## Pd7InGe2 (space group I4/mmm)
ML-r²SCAN results
width of hyperbolic range: 0.00 eV

## Li3BN2 (space group I41/amd)
ML-r²SCAN results
hole Frohlich coupling: 4